ML-r2SCAN predicts that a neutral missing niobium atom in HfNb2S3 (space group P-62m, No. 189) (Nb-rich) has a formation enthalpy of 1.80 eV. ML-HSE06+SOC gives the interface of InP with In0.0625Ga0.9375As0.3125Sb0.6875, coherently strained to (001)-oriented GaAs (remark: this method failed a lab check) a hole barrier from InP into In0.0625Ga0.9375As0.3125Sb0.6875 of -1.16 eV. ML-r2SCAN gives Zn as a dilute alloying solute in Sb (antimony) (space group Fm-3m, No. 225) an enthalpy of solution from the pure element of 0.25 eV. ML-r²SCAN with HSE06 band edges gives nitrogen at the oxygen position in Sn5Zr8O22 (space group P63/m, No. 176) (optimal growth conditions for forming the defect) (remark: further charges may be stable) a formation energy for E_F in the middle of the band gap of 1.65 eV. ML-r2SCAN predicts that YAlSiO5 (space group Pbam, No. 55) has an ε_inf of 3.41. ML-r²SCAN+rVV10 with HSE06 band edges predicts that NbC(100)/ZrSe3 monolayer (remark: this method failed a lab check) has a barrier height Φ_Bn of 0.39 eV. ML-r²SCAN+rVV10 gives LiV6TeAsO21 (space group P21, No. 4) an elastic shear modulus of 24.2 GPa. ML-r2SCAN predicts that glassy Ba0.51Al0.49O1.245 (remark: a learned potential made the glass) has a static relative permittivity ε_r of 12.6. ML-r²SCAN+rVV10 predicts that the Fr5Ca2In5Te12 (111) surface (space group Cccm, No. 66) has an ionization potential of 4.49 eV. ML-r2SCAN gives the La3GaHgTe6S (001) surface (space group P-1, No. 2) an ionization potential of 5.57 eV. ML-r2SCAN gives Sc3Sb2Te (space group I4/mmm, No. 139) (remark: without LO-TO splitting) a top zone-centre optical mode of 229 1/cm. ML-r2SCAN gives the Sc10Ge3Sb3 (10-11) surface (space group P-62m, No. 189) a work function Φ of 3.29 eV. ML-r2SCAN gives the (031) surface plane of SrZrO3 (strontium zirconate) (space group Imma, No. 74) (from the bulk band edges) an ionization potential of 6.21 eV. ML-r²SCAN+rVV10 with HSE06 band edges predicts that a Pd(111) [Fm-3m] contact to AlGaN2(010) [Pmc21] [wurtzite (10-10)] (remark: this method failed a lab check) has a barrier height Φ_Bn of 2.50 eV. ML-r²SCAN+rVV10 predicts that the NaAlS2 (120) surface (space group P21/c, No. 14) has a γ_surf of 0.49 J m-2. ML-r²SCAN+rVV10 gives amorphous Mo32Si29Sc22Al17 oxide (remark: a learned potential made the glass) a Young's modulus of 69 GPa. ML-r²SCAN+rVV10 predicts that Mg3SbBO3 (space group R-3) (remark: without LO-TO splitting) has a top zone-centre optical mode of 1156 1/cm. ML-r²SCAN+rVV10 gives K2TcI4Br2 (space group C2/m, No. 12) an average electron effective mass of 3.1 m₀. ML-r²SCAN+rVV10 gives glassy AlSnYBOxNy (Al:Sn:Y:B = 40:38:18:4, O:N = 85:15) (remark: a learned potential made the glass) a mass density ρ_m of 5.08 g/cc. ML-HSE06+SOC gives the interface of AlSb0.1875As0.8125 with GaSb, coherently strained to (001)-oriented GaSb (remark: this method failed a lab check) a hole barrier from AlAs0.8125Sb0.1875 into GaSb of -0.68 eV. ML-r2SCAN gives the crystalline W3TaC4/HfO2 interface, with 2 O/nm² at the interface (remark: a learned potential made the glass; this method failed a lab check) an effective work function of the metal on the dielectric of 4.82 eV. ML-r2SCAN gives Sc3InAg2Ru2 (space group P4/mmm, No. 123) an elastic shear modulus of 51 GPa. ML-r2SCAN gives Rb6HgSe4 (space group P63mc, No. 186) an optical dielectric constant calculated with r2SCAN of 3.90. ML-r2SCAN predicts that melt-quenched amorphous Mo0.63Al0.16Nb0.07P0.14 (remark: a learned potential made the glass) has a mass density ρ_m of 8.12 g/cc.